Machine-learning estimates, not calculations

Calculations on the nearest-neighbour pair of one Co atom in place of a host Si atom and the S_Ge substitutional defect in SiGe, ordered as zinc blende (the real alloy is random) with estimated HSE06 yield a binding energy of the neutral pair of 1.5 eV.

With ML-estimated HSE06, we obtain for Sr on the Ge site beside N replacing an O atom in hexagonal GeO2 (remark: shallow levels aren't counted) a (+2/+1) level measured from the valence band maximum of 1.61 eV.

Calculations on one Ti atom in place of a host Al atom next to one Se atom in place of a host O atom in rhombohedral LaAlO3 with ML-HSE06 (remark: shallow levels aren't counted) yield a +5/+3 transition level relative to the CBM (downward) of 4.82 eV.

Calculations on In(Si) diffusing via V(Si) with charge 0 in SiC (P63mc) (4H) with surrogate r2SCAN yield an energy barrier for diffusion (excluding formation) of 5.57 eV.